Sr3CaSe4 [Cmmm] by ML-r2SCAN+rVV10 (remark: without LO-TO splitting) -> top optical phonon 203 cm⁻¹